Compound  Symmetry  Functional  Remark  Result
orthorhombic YBiO<sub>3</sub>  Pnma, orthorhombic  ML-HSEsol  -  static dielectric constant κ 27.3
amorphous Si68Mo32 oxide  -  ML-DFT-r2SCAN  a learned potential made the glass  ε<sub>s</sub> 5.63
cubic AlAs(110) surface  F-43m, cubic  ML-r²SCAN+rVV10  -  E<sub>vac</sub> − E<sub>VBM</sub> 5.63 eV
amorphous Ta<sub>0.65</sub>Al<sub>0.35</sub>O<sub>2.15</sub>  -  ML-DFT-r2SCAN  a learned potential made the glass  predicted band gap (tail states included) 3.69 eV